# ML estimates for possibly hypothetical materials (not first-principles results)

Calculations on amorphous Ta66Mg26Ti8 oxide with ML-HSE06 (remark: a learned potential made the glass) yield a predicted gap with tail states of 4.55 eV. With ML-r²SCAN, we obtain for the (010) surface of ZrGeHf (space group Cmcm) a surface energy of 1.87 J m⁻². Calculations on AsBeSb3Sr4Zn (space group P21/m) with ML-r²SCAN+rVV10 yield a ΔHf of -1.02 eV atom⁻¹. Calculations on As7Bi16F48Ir (space group P1) with ML-r²SCAN+rVV10 yield a B0 of 37.7 GPa. With ML-r²SCAN, we obtain for Ba2TeCl2 (space group P-3m1) a B0 of 31.2 GPa. With ML-r²SCAN, we obtain for the Va_S^{0} defect in strontium ruthenium sulfide SrRu2S6 (space group P-31m) (S-rich conditions) a formation enthalpy of 1.84 eV. Calculations on bilayer MoNCl3 with ML-r²SCAN+rVV10 (remark: this method failed a lab check) yield an interlayer separation energy of 0.161 J m⁻². Calculations on RbLa2GaSi5O15 (space group P21) with ML-r²SCAN yield a predicted E_gap of 5.30 eV. Calculations on Br6IIn3O2 (space group P21/c) with ML-HSE06 yield a predicted E_gap of 2.32 eV. Calculations on intermetallic Pd3Pt2(0001) (space group R-3m) with ML-RPBE yield a RPBE adsorption energy of N of 0.66 eV. Calculations on the N_S defect in ordered BeS0.5Se0.5 (space group I-42d) (in the growth environment that most promotes this defect) with ML-r²SCAN with HSE06 band edges (remark: further charges may be stable) yield a defect formation energy at mid-gap of 1.08 eV. With ML-r²SCAN, we obtain for Ta3Ti8Nb16C12 (space group Pmm2) an intrinsic resistivity at 300 K of 37.7 μΩ cm.